Learned estimates of DFT results for possibly hypothetical materials

Compound & Symmetry & Theory & ρ$_0$ × λ [×10⁻¹⁶ Ω m²] \\
\hline
SrAl21In10Ni7Sn & P-42m & ML-r²SCAN & 18.2 \\
ZnNi6N4 & Cmcm & ML-r²SCAN & 20.0 \\
Ba$_3$CaIr$_2$ & C2/m, monoclinic & ML-r²SCAN+rVV10 & 48.2 \\
Li$_5$Y$_5$Cu$_{10}$Po$_4$Sb$_6$ & Cmmm, orthorhombic & ML-r²SCAN & 113 \\
SmVGaC & P4/mmm & ML-r²SCAN & 19.2 \\
Ca$_4$RhTi & C2/c, monoclinic & ML-r²SCAN & 38.5 \\
Hf$_4$NiPd & P4/mmm, tetragonal & ML-r²SCAN & 13.2 \\
Y$_3$Zr$_2$S$_8$ & C2/m, monoclinic & ML-r²SCAN & 68 \\
La6NiIn2 & P-62m & ML-r²SCAN & 28.4 \\
Sm$_2$Cu$_2$Ge & P4/mbm, tetragonal & ML-r²SCAN & 18.9 \\
YRh$_2$Ni & P4/mmm, tetragonal & ML-r²SCAN & 9.2 \\
La$_2$Zn$_4$GaAl$_3$ & P$\bar{4}$m2, tetragonal & ML-r²SCAN & 17.5 \\
BaScBi$_2$ & C2/m, monoclinic & ML-r²SCAN+rVV10 & 41.4 \\
La$_2$Y$_4$Tm$_3$Sc$_3$Sb$_{12}$ & P2/m, monoclinic & ML-r²SCAN+rVV10 & 83 \\
Ca$_2$OCu$_2$ & C2/c, monoclinic & ML-r²SCAN & 29.2 \\
Cu$_7$Ag & I4/mmm, tetragonal & ML-r²SCAN & 7.5 \\